CdSe(000-1)/WP2 interface
functional: ML-r²SCAN with HSE06 band edges
remark: this method failed a lab check
electron barrier: 0.3 eV

Dy4Hf3O12 in P-1
functional: ML-hybrid DFT (HSE06)
electronic permittivity: 3.9

Cs7Sc3Po6PdPb3 in P-43n, temperature: 300
functional: ML-r²SCAN+rVV10
mean lattice thermal conductivity with one isotope of each element at 300 K by the Boltzmann equation in r2SCAN: 0.28 W/(m K)

CuCd26S26Br in F-43m
functional: ML-DFT (r2SCAN)
bulk modulus: 59 GPa

CuMgTe2Se2O10 in I41md, (001) slab, from the bulk band edges
functional: ML-r²SCAN+U
ionization energy: 6.5 eV

CsLiAlF5 in Imma, (112) slab, from the bulk band edges
functional: ML-hybrid DFT (HSE06)
ionization energy: 10.0 eV

Al0.9Ti0.1O1.55 on Si
functional: ML-r²SCAN with hybrid band edges
remark: a learned potential made the glass; this method failed a lab check
electron barrier: 1.2 eV

Fm-3m CoSi2(111) on I-42d CuBS2(101)
functional: ML-r²SCAN+rVV10 with HSE06 band edges
remark: this method failed a lab check
electron barrier: 1.6 eV